Approximate values from a learned model.

InGaAs (In fraction 0.4375)–Zn0.5Cd0.5S0.125Se0.4375Te0.4375 heterointerface, strained to In0.25Al0.75As (001) / ML-HSE06 + SOC (remark: this method failed a lab check) / conduction band offset (Zn0.5Cd0.5S0.125Se0.4375Te0.4375 relative to In0.4375Ga0.5625As): 0.40 eV
Ge/Al0.5625Ga0.4375As0.6875P0.125Sb0.1875 on InP(001) / ML-HSE06 + SOC (remark: this method failed a lab check) / conduction band offset (Al0.5625Ga0.4375As0.6875P0.125Sb0.1875 relative to Ge): 0.51 eV
SiSn (Sn fraction 0.0625)–SiSn (Sn fraction 0.09375) heterointerface, strained to Si0.21875Ge0.78125 (001) / ML-HSE06 + SOC (remark: this method failed a lab check) / conduction band offset (Si0.90625Sn0.09375 relative to Si0.9375Sn0.0625): 0.08 eV
In0.5625Al0.4375As0.1875P0.75Sb0.0625–In0.75Ga0.25P0.75Sb0.25 heterointerface, strained to AlP0.5Sb0.5 (001) / ML-HSE06 + SOC (remark: this method failed a lab check) / conduction band offset (In0.75Ga0.25P0.75Sb0.25 relative to In0.5625Al0.4375As0.1875P0.75Sb0.0625): -0.43 eV